Estimated by a model fitted to DFT

crystal  method  remark  separation work [J/m2]
Cmcm Nb2B3(010) on Fm-3m Li2S(111)  surrogate r²SCAN+rVV10  this method failed a lab check: work of separation  1.44
P63/mmc Mo2GaC(0001) on Pnma PtSi(011)  surrogate r²SCAN+rVV10  -  3.94
triclinic Nb2Se9(001)/cubic BaSnO3(100) junction  surrogate r²SCAN+rVV10  -  0.33
TiSi2(001) [Cmcm]/hexagonal Y5Ge3(10-10) junction  surrogate r²SCAN+rVV10  -  2.33
hexagonal WB2(0001)/rhombohedral Ga2O3(0001) junction  surrogate r²SCAN+rVV10  this method failed a lab check: work of separation  2.93
body-centered tetragonal In(101)/tetragonal Mo3B2(100) junction  surrogate r²SCAN+rVV10  -  3.04
fcc Cu(100)/orthorhombic BaAg2(112) junction  surrogate r²SCAN+rVV10  -  2.06
P-3m1 HfTe2(0001) on Fm-3m Pt(110)  surrogate r²SCAN+rVV10  -  1.57
tetragonal Ti5Si4(101)/β-Mn-type Mo3Al2C(100) junction  surrogate r²SCAN+rVV10  -  4.82
Pm-3m Ti3AlC(100) on Cmcm YGe3(010)  surrogate r²SCAN+rVV10  -  2.87
tetragonal FePd(001)/cubic CoSi(100) junction  surrogate r²SCAN+rVV10  -  4.49
Pm-3m SmRh(110) on I4/mmm In(001)  surrogate r²SCAN+rVV10  -  1.92